Predictions of a model fitted to DFT for materials that may not exist.

With ML-r²SCAN+rVV10, we obtain for NiSb2(110) [Pnnm] on CuInS2(103) [I-42d] (remark: this method failed a lab check) a work of separation of 1.0 J/m².

With ML-r²SCAN with HSE06 band edges, we obtain for interstitial N in GaAl3N4 (P-43m) (in the growth that favours it most) (remark: further charges may be stable) a formation energy with Fermi level in mid gap of 6.0 eV.